Estimates from a network trained on simulations for materials that may not exist (not calculations).

With ML-r2SCAN, we obtain for amorphous W50N34Hf10Al6 (remark: a learned potential made the glass; the modulus is about 15% above a fully relaxed glass's) an E-modulus of 217 GPa.

Calculations on the (11-20) surface of AlScO3 (P63cm) (from the bulk band edges) with ML-HSE06 yield a VBM depth below vacuum of 7.35 eV.

With ML-r2SCAN, we obtain for the (001) face of InSiHBrF3 (P2/m, #10) a surface energy γ of 0.04 J m-2.

Calculations on InHfSbS5 (Pnma) with ML-r2SCAN and r2SCAN+rVV10 yield a static dielectric constant κ of 26.7.

With ML-r2SCAN+rVV10 with HSE06 band edges, we obtain for the Ta3N5 (110)/Pb (001) interface a Schottky barrier height for electrons of 0.28 eV.

With ML-r2SCAN, we obtain for Ta6Al9V2Cr6Sb9Rh3 (P-62m, #189) a plasma frequency of 1.64 eV.

Calculations on the (100) face of Cu2B2OS3 (P2_1, #4) with ML-r2SCAN yield a surface energy γ of 0.24 J m-2.

With ML-r2SCAN with HSE06 band edges, we obtain for O_N in BeSiN2 (Pna2_1, #33) (at the defect's most favorable μ limit) (remark: further charges may be stable) a ΔH_f (E_F = E_VBM + E_g/2) of 0.89 eV.